We used a machine-learned model to estimate what the named method would give for every value below; these are not calculations or measurements. Some random noise has been added.

For the Pd(111)/TiO₂(101) (rutile type) interface after the addition of 6.0 atoms of hydrogen per square nanometre (remark: this method failed a lab check: a work of adhesion's change between two substrates), the estimated r²SCAN+rVV10 relaxed work of separation is 0.8 J m-2.
In estimated r²SCAN, the impurity-modified work of separation associated with the Cu(001)-on-pseudobrookite-structured Ta₃N₅(110) interface carrying 9.8 atoms of carbon per square nanometre (remark: not checked against measurements) is 0.1 J m-2.
The estimated r²SCAN number for the impurity-modified work of separation of the Au(001)/Ru-terminated caesium chloride-structured RuSi(111) boundary decorated with boron impurities at 2.6e14 cm⁻² (remark: not checked against measurements) is 2.2 J m-2.
For SiC(110) (zinc blende type) coated with Cd(0001), with an amount of manganese equivalent to 0.40 ML at the boundary (remark: not checked against measurements), we find the estimated r²SCAN relaxed film-substrate work of separation to be 1.7 J m-2.
Note on Sn(100) on ruthenium diboride-structured OsB₂(210) with oxygen at an areal density of 2.5 nm^-2 where the two meet (remark: not checked against measurements): work of separation (relaxed separated slabs minus the joined interface, per unit area, with the impurity on its preferred side) with estimated r²SCAN is 1.26 J m-2.
Note on Ru(0001) bonded to B-terminated aluminium diboride-structured HfB₂(0001) with an amount of oxygen equivalent to 0.78 ML in between (remark: not checked against measurements): film-substrate work of separation (including relaxation, with the impurity remaining on the surface where it is more stable) with estimated r²SCAN is 1.22 J m-2.
